Machine-learning estimates, not calculations

{"formula": "ZrO2", "sg": "P21/c", "case": "silver migration by the interstitial mechanism, monoclinic, charge 0", "xc": "ML-predicted HSE06", "migration energy [eV]": 1.98}
{"formula": "YF3", "sg": "Pnma", "case": "Zr_int, q = 0, orthorhombic", "xc": "ML-HSE06", "migration energy [eV]": 1.05}
{"formula": "HfO2", "sg": "P21/c", "case": "interstitial Mn atom with charge +1, monoclinic", "xc": "surrogate HSE06", "migration enthalpy [eV]": 3.08}
{"formula": "GaP", "case": "Ni_Ga + V_Ga complex carrying total charge -2, zinc-blende", "xc": "surrogate HSE06", "rate-limiting migration barrier [eV]": 2.25}
{"formula": "TiO2", "sg": "I41/amd", "case": "Be migration by the vacancy mechanism, anatase, on Ti's site, paired with a vacancy of Ti, charge -6", "xc": "ML-predicted r2SCAN", "migration enthalpy [eV]": 1.93}
{"formula": "SiC", "sg": "P63mc", "case": "cobalt migration by the interstitial mechanism, 4H, charge +2", "xc": "ML-estimated HSE06", "activation energy for migration [eV]": 2.41}
{"formula": "Si", "sg": "Fd-3m", "case": "migration of interstitial Al, diamond-cubic, charge -1", "xc": "surrogate HSE06", "rate-limiting migration barrier [eV]": 1.08}
{"formula": "crystalline InGaZnO4, with Ga and Zn ordered in rows", "case": "+3 state of Bi interstitial", "xc": "surrogate r2SCAN", "migration barrier [eV]": 1.41}
{"formula": "SrTiO3", "case": "F_i in the +1 charge state, tetragonal", "xc": "ML-predicted r2SCAN", "migration barrier [eV]": 1.73}
{"formula": "zinc-blende CdTe", "case": "Ta interstitial carrying total charge +2", "xc": "ML-estimated HSE06", "activation energy for migration [eV]": 1.25}
{"formula": "Ge", "sg": "Fd-3m", "case": "Nb hopping via vacancies, diamond-cubic, on Ge's site, paired with a vacancy of Ge, charge +2", "xc": "surrogate HSE06", "rate-limiting migration barrier [eV]": 1.66}
{"formula": "LaAlO3", "sg": "R-3c", "case": "interstitial Sn atoms with charge +2, rhombohedral", "xc": "ML-r2SCAN", "activation energy for migration [eV]": 1.54}